Estimated by a model fitted to DFT

Q: What does ML-DFT-HSE06 give for a vacancy of Ge next to interstitial K in diamond-cubic Ge (Fd-3m) (remark: shallow levels aren't counted)?
A: The trap depth Ec − Et (0/-1) is 0.66 eV.

Task: estimate the ML-DFT-HSE06 result for phosphorus replacing magnesium paired with interstitial hydrogen in B1 MgO (remark: shallow levels aren't counted).
Answer: trap depth Ec − Et (0/-1) 0.98 eV

Q: What does estimated DFT-HSE06 give for interstitial Co next to interstitial vanadium (V, which isn't a vacancy) in diamond cubic Si (Fd-3m) (remark: shallow levels aren't counted)?
A: The trap depth Ec − Et (+2/+1) is 0.69 eV.

Task: estimate the ML-predicted DFT-HSE06 result for beryllium replacing silicon paired with scandium replacing carbon in 4H-SiC (remark: shallow levels aren't counted).
Answer: trap depth Ec − Et (-1/-2) 0.77 eV

Task: estimate the ML-estimated DFT-HSE06 result for molybdenum replacing gallium paired with sulfur replacing oxygen in beta-Ga2O3 (remark: shallow levels aren't counted).
Answer: trap depth Ec − Et (+3/+2) 2.8 eV

Q: What does estimated DFT-HSE06 give for iron replacing hafnium paired with nitrogen replacing oxygen in HfO2 (Pca2_1, no. 29) (remark: shallow levels aren't counted)?
A: The trap depth Ec − Et (+1/0) is 3.89 eV.

Q: What does ML-DFT-HSE06 give for arsenic replacing oxygen paired with sulfur replacing oxygen in wurtzite ZnO (remark: shallow levels aren't counted)?
A: The trap depth Ec − Et (+1/0) is 1.29 eV.

Task: estimate the ML-predicted DFT-HSE06 result for iron replacing indium paired with iron replacing indium in c-In2O3 (remark: shallow levels aren't counted).
Answer: trap depth Ec − Et (+1/0) 2.01 eV